Estimates, from a fitted model

# ML-estimated bulk modulus [GPa]; ML-estimated mean atomic volume [Å³]
LaMn0.3Ga0.7O3 160 12.17
Sc0.82Zr0.3F3.18 70 15.42
Er0.4Dy0.6Co2 120 15.55
CaF7KZn2 [Fd-3m, cubic] 66 13.64
Ga2S6Sr3 47 24.4
Zr2NiSb2 110 20.4
WOCl2 (tungsten oxydichloride) 36 19.90
Cu2Mo3N 270 12.54
Ca2Se4Si 40 27.1
Pr0.94Ca0.06MnO3 140 11.97
BGaNi4 [P6/mmm, hexagonal] 200 10.37
Sm2InPd2 78 22.7
B2CRh2Y 210 12.22
Ga12Se 57 19.35
CeP2Ru2 120 16.44
N3PdTa2 270 11.28
Ba2CaCl7Na 29 28.1
ErAs0.05P0.95 100 22.2
CoFO3Te 63 12.71
Au2CKO3Yb 56 16.89
O4SbY 160 12.62
CaCu 35 25.1
Cs1.1Li0.9MgC2O6 44 12.96
As2Sr [P21/c, monoclinic] 41 26.1